Properties predicted by machine learning for real and hypothetical materials (not first-principles results):

TaFe$_{2}$InO$_{6}$ in R3, rhombohedral / ML-r2SCAN+U shifted to the HSE06 gap / refractive index for 589 nm light polarised parallel to the c-axis: 2.17
CrZrNbO$_{6}$ in P4$_{2}$nm, tetragonal / ML-r2SCAN+U shifted to the HSE06 gap / refractive index for 589 nm light polarised parallel to the c-axis: 2.37